ML estimates for possibly hypothetical materials (not simulated directly)

When CaGa2SiSe6 in P1 is calculated with ML-r2SCAN, the ε_elec from r2SCAN is 5.98.

We ran ML-r2SCAN+U on the triclinic Cs2Ni(BrO3)4 (001) surface in P-1, triclinic (from the bulk band edges) and found that its ionization energy is 6.33 eV.